Estimated by a model fitted to DFT

* α-quartz SiO2, Cu interstitial beside B replacing a Si atom: surrogate HSE06 binding energy (positive if they attract) (B_Si(0) + Cu_i(+1) → B_Si–Cu_i(+1)) 2.52 eV
* beta-Ga2O3 in C2/m, As_O-S_O complex: ML-estimated HSE06 stabilization energy of the pair in As_O(+3) + S_O(0) → As_O–S_O(+3) 0.71 eV
* silicon, Pd_Si-Li_i pair: surrogate HSE06 binding energy (positive if they attract) (Fermi level at the conduction band's bottom) 0.9 eV
* monoclinic HfO2, Ba occupying one Hf site directly beside one N atom in an interstitial position: ML-predicted HSE06 fixed-charge binding energy for Ba_Hf(-2) + N_i(-1) → Ba_Hf–N_i(-3) 0.1 eV
* 4H-SiC in P63mc, complex of arsenic substituting for silicon and scandium on the carbon site: ML-predicted HSE06 neutral-state association energy 2.8 eV
* m-ZrO2, interstitial F in the first coordination shell of Cd at a site normally held by Zr: ML-estimated HSE06 Fermi-level-dependent binding energy at the conduction band's bottom -0.06 eV
* CuAu-I ordered InGaAs2, Sn_In-Ti_Ga pair, an ordered alloy: surrogate HSE06 complex binding energy, Sn_In(+1) + Ti_Ga(+1) → Sn_In–Ti_Ga(+2) -0.27 eV
* wurtzite GaN, complex of Sr occupying one Ga site and the P_N substitutional defect at nearest-neighbour separation: ML-estimated HSE06 binding energy (Fermi level at the valence band's top) 1.91 eV
* zinc-blende InP, Sn-on-In substitution immediately neighbouring one Cl atom in place of a host P atom: ML-estimated HSE06 binding energy in the neutral charge state 0.51 eV
* α-Al2O3, Li on Al's site next to Nb on Al's site: surrogate HSE06 binding energy of the +1 complex 1.38 eV
* wurtzite AlN, yttrium replacing an aluminum atom beside tin substituting for aluminum: ML-estimated HSE06 neutral-state association energy 0.18 eV
* diamond-cubic Ge in Fd-3m, Be on the Ge sublattice with Al occupying one Ge site as its nearest neighbour: ML-predicted HSE06 binding energy (positive if they attract) (Fermi level at the conduction band's bottom) -0.87 eV
* bixbyite In2O3 in Ia-3, Sc substituting for In with substitutional W on the In site as its nearest neighbour: ML-HSE06 charge-neutral pair binding energy 0.16 eV
* cubic GaAs, substitutional Ba on the Ga sublattice next to substitutional Hf on the Ga sublattice: ML-estimated HSE06 binding energy when E_F lies at the conduction band's bottom 0.35 eV
* beta-Si3N4 in P63/m, substitutional Ta on the Si sublattice paired with a Ta atom occupying a Si site: ML-estimated HSE06 complex binding energy for total charge +1 0.79 eV
* HfZrO4 in Pc, Ge on Zr's site next to Si on Hf's site, an ordered alloy: estimated HSE06 fixed-charge binding energy for Ge_Zr(-2) + Si_Hf(0) → Ge_Zr–Si_Hf(-2) 0.62 eV